Calculated results with some random noise added

## β-silicon nitride, interstitial Ga diffusion, q = +1
approximate HSE06 results
migration barrier (along [0 0 1]): 0.39 eV

## La2O3 [P-3m1], Ta migration by the interstitial mechanism, hexagonal, charge +2, unpaired electrons: 3
approximate r²SCAN results
migration barrier (within the (0 0 1) plane): 2.08 eV

## tetragonal tin monoxide, interstitial Au diffusion, q = +1
approximate r²SCAN results
migration barrier (within the (0 0 1) plane): 0.16 eV

## orthorhombic disilicon dinitride oxide, interstitial Ge diffusion, q = +2
approximate r²SCAN results
migration barrier (along [0 0 1]): 0.74 eV

## bcc tantalum, Ti–vacancy pair moving on the Ta sublattice
approximate r²SCAN results
migration barrier (in all three dimensions): 0.82 eV

## diamond-cubic carbon, interstitial Cl diffusion, q = -1
approximate r²SCAN results
remark: The program warned of excitonic_instability at the lowest form or on the highest hop, so an electronic state may not be the lowest; At the highest saddle the closed shell isn't the lowest electronic state; If the spin changes on the way, to 2 unpaired electrons, the barrier in r2SCAN could be as low as 2.56 eV; If the spin changes on the way, to 2 unpaired electrons, the barrier in HSE06 could be as low as 2.89 eV
migration barrier (in all three dimensions): 2.93 eV

## ZrSiO4 [I41/amd], S migration by the vacancy mechanism, zircon-type, on O's site, paired with a vacancy of O, charge 0
approximate r²SCAN results
remark: At the highest saddle the closed shell isn't the lowest electronic state
migration barrier (in all three dimensions): 3.97 eV

## zircon-type hafnium silicate, interstitial N diffusion, q = -3
approximate r²SCAN results
migration barrier (along [0 1 0]): 1.59 eV

## Al2O3 [R-3c], vanadium migration by the interstitial mechanism, corundum, charge +2, unpaired electrons: 3
approximate r²SCAN results
migration barrier (along [0 0 1]): 3.62 eV

## SrTiO3 [I4/mcm], Au migration by the interstitial mechanism, tetragonal, charge +1
approximate r²SCAN results
migration barrier (in all three dimensions): 1.3 eV

## fluorite-type calcium fluoride, interstitial As diffusion, q = +3
approximate r²SCAN results
remark: 3 of the search's elastic bands or relaxations gave no result, which could hide a lower path; r2SCAN's barrier changed by -0.37 eV from the smaller supercell to the larger, so it may not be converged in the cell's size; The lowest form's or the saddle's largest moves, in the smaller cell and then in HSE06, add up to over 0.8 Å, so HSE06's value is less sure
migration barrier (in all three dimensions): 2.2 eV

## rock salt magnesium oxide, Li–vacancy pair moving on the Mg sublattice, q = -3
approximate HSE06 results
remark: The guest and the vacancy have formal charges of one sign, so they may repel, and be kept together only by the definition
migration barrier (in all three dimensions): 1.52 eV

## 4H-silicon carbide, interstitial Co diffusion, q = 0, unpaired electrons: 1
approximate r²SCAN results
migration barrier (within the (0 0 1) plane): 1.88 eV

## ordered zinc blende SiGe, interstitial Mn diffusion, q = +1, unpaired electrons: 4
approximate HSE06 results
migration barrier (in all three dimensions): 0.18 eV

## zinc blende boron arsenide, interstitial Au diffusion, q = +1
approximate r²SCAN results
migration barrier (in all three dimensions): 0.82 eV

## ZrN [Fm-3m], Ru migration by the vacancy mechanism, rock-salt, on Zr's site, paired with a vacancy of Zr
approximate r²SCAN results
remark: The lowest form has the vacancy as far from the guest as the definition allows, so they may repel, and be kept together only by the definition
migration barrier (in all three dimensions): 3.05 eV